Output of a DFT surrogate for real and hypothetical materials (not calculations)

| Crystal | Symmetry | Case | Method | Remark | (0/+) level's depth below the conduction band minimum [eV] |
|---|---|---|---|---|---|
| BeS (beryllium sulfide) | F4̄3m, No. 216 | Ga replacing Be (Ga_Be) | ML-r2SCAN with HSE06 band edges | further charges may be stable | 0.2 |
| Sr₃InRhS₆ | R3̄c, No. 167 | Sn replacing In (Sn_In) | ML-r2SCAN with HSE06 band edges | further charges may be stable | 1.0 |
| RbNbN₂ | Pbca, No. 61 | N interstitial (Nᵢ) | ML-r2SCAN with HSE06 band edges | further charges may be stable | 2.0 |
| SiC (silicon carbide) | P6₃mc, No. 186 | Al replacing C (Al_C) | ML-HSE06 hybrid DFT | further charges may be stable | 1.6 |
| Cu3TaTe4 | P-43m | Mg on Cu's site | ML-HSE06 hybrid DFT | further charges may be stable | 0.5 |
| ordered Hg₀.₅Cd₀.₅O | R3̄m, No. 166 | Pd replacing Cd (Pd_Cd) | ML-HSE06 hybrid DFT | further charges may be stable | 0.8 |
| La₂Zr₂O₇ (lanthanum zirconate) | C2/m, No. 12 | N replacing O (N_O) | ML-r2SCAN with HSE06 band edges | further charges may be stable | 3.9 |
| orthorhombic ruthenium sesquisilicide | - | H interstitial (Hᵢ) | ML-r2SCAN with HSE06 band edges | further charges may be stable | 0.0 |
| Rb2PdF6 | Fm-3m | interstitial H | ML-DD-RSH-CAM | further charges may be stable | 3.4 |
| HfTeSe₄ | P2/m, No. 10 | N replacing Se (N_Se) | ML-HSE06 hybrid DFT | further charges may be stable | 1.1 |
| MoO₃ (molybdenum trioxide) | P2₁/c, No. 14 | C replacing O (C_O) | ML-r2SCAN with HSE06 band edges | further charges may be stable | 0.1 |
| BaMg₅Bi₄ | P3̄m1, No. 164 | Al replacing Mg (Al_Mg) | ML-HSE06 hybrid DFT | further charges may be stable | 0.0 |
| MgSeO₄ (magnesium selenate) | Cmcm, No. 63 | H interstitial (Hᵢ) | ML-HSE06 hybrid DFT | further charges may be stable | 1.8 |
| GeSi3 | P-4m2 | Sb on Ge's site | ML-r2SCAN with HSE06 band edges | further charges may be stable | 0.0 |
| HgBe2S3 | Cc | interstitial S | ML-r2SCAN+rVV10 with HSE06 band edges | further charges may be stable | 2.3 |
| ErAsO₄ | I4₁/amd, No. 141 | Mn replacing Er (Mn_Er) | ML-HSE06 hybrid DFT | further charges may be stable; 4f levels left out | 5.7 |